Estimates for ideal, clean interfaces

Task: estimate the ML-r²SCAN+rVV10 result for Pbcn Mo2C(101) on Cmcm TaB(001).
Answer: interface separation energy 4.95 J/m²

Q: What does ML-r²SCAN+rVV10 give for the monoclinic Ga4GeO8(001)/hexagonal AgAlO2(10-10) interface?
A: The interface separation energy is 1.09 J/m².

Task: estimate the ML-r²SCAN+rVV10 result for the cubic Nb3Au(111)/hexagonal AuSn(0001) interface.
Answer: interface separation energy 3.52 J/m²

Q: What does ML-r²SCAN+rVV10 give for the hexagonal Ti3SiC2(0001)/tetragonal NbGa3(001) interface?
A: The interface separation energy is 4.17 J/m².

Task: estimate the ML-r²SCAN+rVV10 result for the cubic KCl(100)/cubic MgSe2(110) interface.
Answer: interface separation energy 0.35 J/m²

Q: What does ML-r²SCAN+rVV10 give for the hexagonal Ti(10-10)/cubic Mo(100) interface?
A: The interface separation energy is 5.25 J/m².

Q: What does ML-r²SCAN+rVV10 give for the orthorhombic Ni2Si(001)/tetragonal In(110) interface?
A: The interface separation energy is 2.39 J/m².

Q: What does ML-r²SCAN+rVV10 give for Pm-3m YPt3(110) on P63/mcm Sc5Si3(10-10)?
A: The interface separation energy is 5 J/m².

Task: estimate the ML-r²SCAN+rVV10 result for a TiAl(101) coating on HfGeO4(112) (scheelite structure) (remark: this method failed a lab check: a work of adhesion's change between two substrates).
Answer: work of interfacial separation per unit area 2.58 J/m²

Q: What does ML-r²SCAN+rVV10 give for the monoclinic Ni3Sn4(100)/cubic ZrRh3(100) interface?
A: The interface separation energy is 3.73 J/m².

Q: What does ML-r²SCAN+rVV10 give for the tetragonal Sr3Ti2O7(001)/orthorhombic AlInN2(010) [wurtzite (10-10)] interface?
A: The interface separation energy is 1.01 J/m².

Q: What does ML-r²SCAN+rVV10 give for the orthorhombic CdP2(110)/rhombohedral ZnSnF6(01-12) interface?
A: The interface separation energy is 0.54 J/m².

Task: estimate the ML-r²SCAN+rVV10 result for the tetragonal MnPt(110)/cubic Cu(110) interface.
Answer: interface separation energy 3.15 J/m²

Q: What does ML-r²SCAN+rVV10 give for the hexagonal MoC(10-10)/cubic CsCl(100) interface (remark: this method failed a lab check: work of separation)?
A: The interface separation energy is 0.36 J/m².

Q: What does ML-r²SCAN+rVV10 give for the cubic LaSe(100)/rhombohedral As(0001) interface?
A: The interface separation energy is 0.9 J/m².

Task: estimate the ML-r²SCAN+rVV10 result for P21/m Nb2Se3(10-1) on Pnnm CaCl2(010) (remark: this method failed a lab check: work of separation).
Answer: interface separation energy 0.23 J/m²